Machine-learning estimates, not calculations

## HfZrO4 [Pc], vacancy on the Hf sublattice and a vacancy on the Hf sublattice on neighbouring sites, an ordered alloy
ML-estimated HSE06 results
energy lowering upon pairing, v_Hf(-1) + v_Hf(-1) → v_Hf–v_Hf(-2): 1.42 eV

## diamond (C), complex of a P substitutional and the vanadium interstitial
ML-estimated HSE06 hybrid DFT results
remark: shallow levels aren't counted
transition level above valence band (+3/+2): 0.99 eV

## α-quartz SiO2, N on O's site next to interstitial O
surrogate HSE06 results
binding energy (positive if they attract) (N_O(+1) + O_i(0) → N_O–O_i(+1)): 2.53 eV

## crystalline InGaZnO4, with Ga and Zn ordered in rows, nearest-neighbor pair of Re at a Ga site and F replacing an O atom
ML-estimated HSE06 results
binding energy at E_F = the valence band's top: -2.49 eV